# Estimates from a network trained on simulations

[ML-r2SCAN meta-GGA] TiRhAuGa (space group F-43m): R(633 nm) = 44.7 %
[ML-r²SCAN+U] Sr7TcNi2Ir2O14 (space group P-6m2): gravimetric heat capacity at constant volume (298 K) = 0.373 kJ/(kg K)